Neural-network predictions for real and hypothetical materials (not simulated directly).

formula  symmetry  method  remark  result
HfZn2  Fd-3m  ML-r²SCAN  without LO-TO splitting  ω_max(Γ) 260 cm-1
Re/H-terminated diamond(111) stack  -  ML-r²SCAN  -  interface energy E_int 2.12 J m⁻²